Surrogate-model predictions

| crystal | theory | remark | result |
|---|---|---|---|
| hexagonal Ta<sub>2</sub>GaC (0001)/orthorhombic Ir<sub>2</sub>Si (010) | surrogate r2SCAN+rVV10 | - | work of separation (WoS) 5.95 J/m² |
| tetragonal Zr<sub>3</sub>Te (100)/cubic Mo<sub>3</sub>Ga (100) | surrogate r2SCAN+rVV10 | - | work of separation (WoS) 3.84 J/m² |
| hexagonal NbN (10-10)/cubic NaF (100) | surrogate r2SCAN+rVV10 | this method failed a lab check: work of separation | work of separation (WoS) 0.3 J/m² |
| tetragonal TiAl<sub>3</sub> (101)/hexagonal Ni<sub>3</sub>N (0001) | surrogate r2SCAN+rVV10 | - | work of separation (WoS) 4.33 J/m² |
| cubic TmMg (100)/cubic GaAs (110) | surrogate r2SCAN+rVV10 | this method failed a lab check: work of separation | work of separation (WoS) 2.39 J/m² |
| tetragonal Nb<sub>4</sub>N<sub>5</sub> (001)/trigonal CdAs<sub>2</sub>O<sub>6</sub> (10-10) | surrogate r2SCAN+rVV10 | this method failed a lab check: work of separation | work of separation (WoS) 3.17 J/m² |
| trigonal Ag<sub>2</sub>F (10-10)/cubic Co<sub>2</sub>FeAl (100) | surrogate r2SCAN+rVV10 | - | work of separation (WoS) 2.88 J/m² |
| cubic PdAs<sub>2</sub> (100)/cubic InTe (110) | surrogate r2SCAN+rVV10 | - | work of separation (WoS) 0.94 J/m² |
| TiAl(101) on VN(110) (rock salt structure) | surrogate r2SCAN+rVV10 | this method has passed no lab check, and failed one on pairs that react | interfacial cleavage energy 3.76 J/m² |
| cubic HfRu (111)/hexagonal ZrB<sub>2</sub> (10-11) | surrogate r2SCAN+rVV10 | - | work of separation (WoS) 4.06 J/m² |
| cubic CoSi<sub>2</sub> (110)/hexagonal LaGa<sub>2</sub> (0001) | surrogate r2SCAN+rVV10 | - | work of separation (WoS) 3 J/m² |
| hexagonal Ta<sub>5</sub>N<sub>6</sub> (10-10)/rhombohedral PdCoO<sub>2</sub> (0001) | surrogate r2SCAN+rVV10 | - | work of separation (WoS) 4.88 J/m² |